Output of a DFT surrogate (not simulated directly).

ML-r2SCAN+rVV10 with HSE06 band edges run on P-3m1 HfTe2(0001) on Pnma BeAl2O4(100) (remark: this method failed a lab check) finished: electron barrier = 5.58 eV
ML-r2SCAN+rVV10 run on rhombohedral Cs₃KMg₂Cl₈ (space group R3̄) finished: estimated band gap = 5.72 eV
ML-r²SCAN run on HfTi2CN2 (space group P-3m1), (0001) surface finished: work function = 4.46 eV
ML-r²SCAN run on monoclinic NaSb(PO₄)₂ (space group C2/m) finished: mean lattice thermal conductivity with one isotope of each element at 300 K by the Boltzmann equation in r2SCAN = 2.70 W/(m K)
ML-r2SCAN+rVV10 with HSE06 band edges run on monoclinic Pb₂O₃ (100) on an antifluorite K₂Te (110) substrate finished: valence offset (film less substrate) = -0.83 eV
ML-r2SCAN+rVV10 with HSE06 band edges run on monoclinic Ga₂SeS₂ (space group Cc), Ga vacancy (VGa) (remark: further charges may be stable) finished: transition level above valence band (+1/0) = 0.61 eV
ML-r²SCAN run on tetragonal Li₂MnSnS₄ (space group I4̄2m) finished: mean electron mass = 0.90 electron masses
ML-r²SCAN run on Ni4Rh (space group I4/m), (001) surface finished: work function = 4.56 eV
ML-r²SCAN run on rhombohedral BaGa₂O(YO₃)₂ (space group R32), (101̄4) face, from the bulk band edges finished: ionization potential = 6.03 eV
ML-r2SCAN+rVV10 run on 1L MoSi₂N₄ supported on Td-MoTe₂ finished: unrelaxed work of separation = 0.27 J/m²
ML-HSE06+SOC run on In0.9375Ga0.0625As/In0.3125Ga0.6875As on InP(001) (remark: this method failed a lab check) finished: hole barrier from the first layer into the second = 0.06 eV
an ML model of a dielectric-dependent hybrid+SOC run on KₓNa₁₋ₓNbO₃ (x = 0.5)/LaScO₃ interface, coherently strained to (001)-oriented BiScO₃ (remark: this method failed a lab check) finished: hole barrier from the first layer into the second = 0.25 eV
ML-r²SCAN run on Al3PbCo2 (space group P6/mmm) finished: estimated band gap = 0.00 eV
ML-r2SCAN+rVV10 run on orthorhombic La₄NBrCl₄ (space group Pmna), (230) face finished: work function = 2.58 eV
ML-r2SCAN+rVV10 run on monolayer GaS on PtTe finished: unrelaxed work of separation = 0.26 J/m²
ML-r2SCAN with HSE06 band edges run on CrPt₃–4H-SiC (0001) interface (remark: this method failed a lab check) finished: electron barrier = 1.98 eV